formula; space group; functional; result
MgHgSeS; R3m; ML-HSE06; optical permittivity ε_opt 6.13
CdAs2H3O4F; C2/c; ML-r²SCAN and r²SCAN+rVV10; optical permittivity ε_opt 2.97
AgMnAs2O7; C2; ML-r²SCAN+U and HSE06; optical permittivity ε_opt 4.24
Mg2ZnO3; C2/c; ML-HSE06; optical permittivity ε_opt 3.36
CaCuMgF6; P-31c; ML-r²SCAN and HSE06; optical permittivity ε_opt 2.05
C8H6AgF6N4P; P-1; ML-HSE06; optical permittivity ε_opt 2.69
C18H16BNO4; Cc; ML-r2SCAN; ε_elec from r2SCAN 2.95
Nb2MoO6; P4_2/mnm; ML-HSE06; optical permittivity ε_opt 9.0
Na2HgSiO4; Fmm2; ML-HSE06; optical permittivity ε_opt 3.02
C16H12Cl2O3; Cc; ML-r2SCAN; optical permittivity ε_opt 2.95
PbNiF6; R-3; ML-HSE06; optical permittivity ε_opt 2.61
La3Y3Lu4Zn3O18; P2/m; ML-r²SCANh; optical permittivity ε_opt 3.93
MgBeAl2P2O2; P-62m; ML-HSE06; optical permittivity ε_opt 5.55
La3ScV6Re4As2O40; Pm; ML-r²SCAN and r²SCAN+rVV10; optical permittivity ε_opt 3.48
Ba5V2MoO13; P-1; ML-HSE06, on the structure from r²SCAN+U; optical permittivity ε_opt 3.44
Ca26ZnF54; Fm-3m; ML-r²SCAN and r²SCAN+rVV10; optical permittivity ε_opt 2.15
HLuO2; Cc; ML-r2SCAN; optical permittivity ε_opt 3.51
Li4OI2; I4/mmm; ML-HSE06; optical permittivity ε_opt 3.61
FeTm(AsO4)2; I-4m2; ML-r²SCAN+U and HSE06; optical permittivity ε_opt 3.93
Si3As2O9; P6_3/m; ML-HSE06; optical permittivity ε_opt 2.71
Tb4Sc2Ge5O19; C2/c; ML-r²SCANh; optical permittivity ε_opt 3.48
CsAuH3; P4/mbm; ML-r2SCAN; ε_elec from r2SCAN 4.50
BaO; Fm-3m; ML-HSE06; optical permittivity ε_opt 3.74
Rb2SiO3; Cmcm; ML-HSE06; optical permittivity ε_opt 2.50
BaLaCuTe3; Pnma; ML-HSE06; optical permittivity ε_opt 7.36
NaIrO2; R-3m; ML-HSE06; optical permittivity ε_opt 5.08
PtS2; Pnma; ML-r2SCAN; optical permittivity ε_opt 14.1
Nd2SiO4Se; Pbcm; ML-r2SCAN; optical permittivity ε_opt 4.87
NaCd2InTe4; I-4; ML-r²SCAN and r²SCAN+rVV10; optical permittivity ε_opt 6.75
Cs6CdI8; Fm-3m; ML-r2SCAN; ε_elec from r2SCAN 2.80
La2Ti2O5S2; I4/mmm; ML-HSE06; optical permittivity ε_opt 5.60
AgCuMgSiS4; Pc; ML-r2SCAN; ε_elec from r2SCAN 5.60